Estimates for ideal, clean interfaces

P4/mmm MnPt(101) on C2/c SrAl4O7(100) by surrogate r2SCAN+rVV10 (remark: this method failed a lab check: work of separation) => ideal work of separation (W_sep) 0.88 J/m2
cubic MgPd(111)/cubic Cu(100) interface by surrogate r2SCAN+rVV10 => ideal work of separation (W_sep) 2.84 J/m2
cubic PrCd(111)/hexagonal WN(0001) interface by surrogate r2SCAN+rVV10 => ideal work of separation (W_sep) 3.91 J/m2
tetragonal FePt(101)/hexagonal Ti(10-10) interface by surrogate r2SCAN+rVV10 => ideal work of separation (W_sep) 4.93 J/m2
Zr(0001) bonded to scheelite-type CaMoO4(112) by surrogate r2SCAN+rVV10 (remark: this method failed a lab check: a work of adhesion's change between two substrates) => separation work 2.7 J/m2
Ir(001) on ZnWO4(010) (wolframite structure) by surrogate r2SCAN+rVV10 (remark: this method failed a lab check: a work of adhesion's change between two substrates) => separation work 1.13 J/m2
orthorhombic SrHfO3(010)/tetragonal AlInAs2(112) [zincblende (110)] interface by surrogate r2SCAN+rVV10 => ideal work of separation (W_sep) 1.03 J/m2
orthorhombic Co2Si(100)/cubic Sr3SnO(110) interface by surrogate r2SCAN+rVV10 => ideal work of separation (W_sep) 1.76 J/m2
cubic VIr3(100)/tetragonal TiAl(110) interface by surrogate r2SCAN+rVV10 => ideal work of separation (W_sep) 5.27 J/m2
cubic Dy2O3(110)/cubic CdSe(110) interface by surrogate r2SCAN+rVV10 => ideal work of separation (W_sep) 0.67 J/m2
orthorhombic Y3TaO7(110)/monoclinic BiVO4(110) interface by surrogate r2SCAN+rVV10 => ideal work of separation (W_sep) 1.14 J/m2
Al(001) on BeO(11−20) (wurtzite structure) by surrogate r2SCAN+rVV10 (remark: this method failed a lab check: a work of adhesion's change between two substrates) => separation work 0.43 J/m2
P-6m2 WC(11-20) on Pnma Ca2SiO4(100) by surrogate r2SCAN+rVV10 (remark: this method failed a lab check: work of separation) => ideal work of separation (W_sep) 1.8 J/m2
hexagonal CoSn(0001)/cubic Na2S(111) interface by surrogate r2SCAN+rVV10 (remark: this method failed a lab check: work of separation) => ideal work of separation (W_sep) 0.5 J/m2
tetragonal ZnF2(100)/tetragonal InGaSb2(001) [zincblende (100)] interface by surrogate r2SCAN+rVV10 => ideal work of separation (W_sep) 0.45 J/m2
Cmc21 Mg2PN3(100) on Fdd2 PdF4(010) by surrogate r2SCAN+rVV10 => ideal work of separation (W_sep) 2.96 J/m2
P21/c NdSe2(100) on I41/amd TaBO4(110) by surrogate r2SCAN+rVV10 => ideal work of separation (W_sep) 0.7 J/m2
tetragonal BiOI(001)/tetragonal AgAuF4(110) interface by surrogate r2SCAN+rVV10 => ideal work of separation (W_sep) 0.33 J/m2
hexagonal Cr2AlC(0001)/tetragonal BaNb4O6(001) interface by surrogate r2SCAN+rVV10 => ideal work of separation (W_sep) 2.14 J/m2
Fm-3m Ir2P(110) on R-3m Bi(0001) by surrogate r2SCAN+rVV10 => ideal work of separation (W_sep) 1.43 J/m2
RuAl(110) bonded to YB-terminated aluminium diboride-type YB2(11−21) by surrogate r2SCAN+rVV10 (remark: this method has passed no lab check, and failed one on pairs that react) => separation work 3.85 J/m2
tetragonal PdHg(111)/orthorhombic CrSBr(001) interface by surrogate r2SCAN+rVV10 (remark: this method failed a lab check: work of separation) => ideal work of separation (W_sep) 0.44 J/m2
orthorhombic Ir2Si(001)/orthorhombic GdGaO3(100) interface by surrogate r2SCAN+rVV10 (remark: this method failed a lab check: work of separation) => ideal work of separation (W_sep) 2.43 J/m2
Cmc21 Si2N2O(110) on P2/c ScTaO4(010) by surrogate r2SCAN+rVV10 => ideal work of separation (W_sep) 2.53 J/m2
Be(0001) on Ti-ended Ti5Si3(10−11) (Mn5Si3 structure) by surrogate r2SCAN+rVV10 (remark: this method has passed no lab check, and failed one on pairs that react) => separation work 3.01 J/m2
cubic Fe(110)/orthorhombic BiF3(100) interface by surrogate r2SCAN+rVV10 (remark: this method failed a lab check: work of separation) => ideal work of separation (W_sep) 1.04 J/m2
hexagonal ThNi2(10-10)/monoclinic Ta2O5(110) interface by surrogate r2SCAN+rVV10 (remark: this method failed a lab check: work of separation) => ideal work of separation (W_sep) 2.11 J/m2
orthorhombic FeAl3Si2(001)/tetragonal ZnAl2Te4(100) interface by surrogate r2SCAN+rVV10 (remark: this method failed a lab check: work of separation) => ideal work of separation (W_sep) 1.11 J/m2
orthorhombic SrRuO3(010)/orthorhombic CoGe2(111) interface by surrogate r2SCAN+rVV10 => ideal work of separation (W_sep) 2.25 J/m2
cubic Na(110)/cubic BaSnO3(110) interface by surrogate r2SCAN+rVV10 (remark: this method failed a lab check: work of separation) => ideal work of separation (W_sep) 1.5 J/m2
cubic ZnAl2O4(100)/cubic PbS(100) interface by surrogate r2SCAN+rVV10 => ideal work of separation (W_sep) 1.35 J/m2
P21/m PbTi3O7(001) on Pnma ThS2(001) by surrogate r2SCAN+rVV10 => ideal work of separation (W_sep) 1.18 J/m2